Machine-learning estimates, not calculations

ZrOS (100) covered by Co2MnSi (110)
functional: ML-r²SCAN+rVV10
remark: this method failed a lab check: work of separation
work of separation W_sep: 1.92 J m⁻²

P-3m1 Co2AlSi2(0001) on Pm-3m ThRh3(111)
functional: ML-r²SCAN+rVV10
work of separation W_sep: 3.73 J m⁻²

CoF2 (100) covered by Si (111)
functional: ML-r²SCAN+rVV10
work of separation W_sep: 1.65 J m⁻²

Mg2GeO4 (111) covered by tetragonal MoO2 (101)
functional: ML-r²SCAN+rVV10
remark: this method failed a lab check: work of separation
work of separation W_sep: 3.02 J m⁻²

I4/mmm Gd2BiO2(001) on P63/mcm Sc5Si3(10-10)
functional: ML-r²SCAN+rVV10
work of separation W_sep: 2.25 J m⁻²

ThCl4 (001) covered by Cs2HgO2 (001)
functional: ML-r²SCAN+rVV10
work of separation W_sep: 0.27 J m⁻²

FeBO3 (10-11) covered by Pt3Si (10-1)
functional: ML-r²SCAN+rVV10
remark: this method failed a lab check: work of separation
work of separation W_sep: 1.29 J m⁻²

KErS2 (0001) covered by ZrTe (10-11)
functional: ML-r²SCAN+rVV10
remark: this method failed a lab check: work of separation
work of separation W_sep: 0.3 J m⁻²

Mg2SiO4 (101) covered by Sr3As4 (110)
functional: ML-r²SCAN+rVV10
work of separation W_sep: 1.43 J m⁻²

Fm-3m LaSe(100) on P63/mmc Pt2B(10-10)
functional: ML-r²SCAN+rVV10
work of separation W_sep: 2.55 J m⁻²

CaO2H2 (0001) covered by HfTe2 (0001)
functional: ML-r²SCAN+rVV10
remark: this method failed a lab check: work of separation
work of separation W_sep: 0.24 J m⁻²

Sc (0001)/corundum-type Al2O3 (0001)
functional: ML-r²SCAN+rVV10
remark: this method failed a lab check: a work of adhesion's change between two substrates
work of separation W_sep: 2.36 J m⁻²

TiSe2 (0001) covered by CoAl (110)
functional: ML-r²SCAN+rVV10
work of separation W_sep: 1.1 J m⁻²

NiAl (110)/Pd2Si (11−21)
functional: ML-r²SCAN+rVV10
remark: this method has passed no lab check, and failed one on pairs that react
work of separation W_sep: 3.12 J m⁻²

P4/mmm MnIr(112) on P-3m1 Ge2Sb2Te5(0001)
functional: ML-r²SCAN+rVV10
remark: this method failed a lab check: work of separation
work of separation W_sep: 1.72 J m⁻²

MnPS3 (001) covered by Ti2O (01-11)
functional: ML-r²SCAN+rVV10
remark: this method failed a lab check: work of separation
work of separation W_sep: 1.91 J m⁻²